Surrogate-model predictions for possibly hypothetical materials:

Q: What does ML-r²SCAN+rVV10 give for melt-quenched amorphous tantalum-tellurium-selenium (37 at.% Ta, 13 at.% Te and 50 at.% Se) (remark: a learned potential made the glass)?
A: The dens. is 8.3 g cm⁻³.